ML-HSE06 predicts that the (0001) surface of Zn2Ga2Se3S2 in P-3m1 (from the bulk band edges) has an E_vac − E_VBM of 5.23 eV.
ML-r²SCAN+rVV10 gives the (100) surface of Ba2FeSbS5 in Pnma an E_vac − E_VBM of 5.38 eV.
ML-r²SCAN+rVV10 with HSE06 band edges predicts that 1L SnSe supported on PdTe2 (remark: this method failed a lab check) has a barrier height Φ_Bn of 1.09 eV.
ML-r²SCAN+rVV10 predicts that the (02-21) surface plane of magnesium nickel phosphide (Mg2Ni3P) in R-3m has a vacuum work function of 4.14 eV.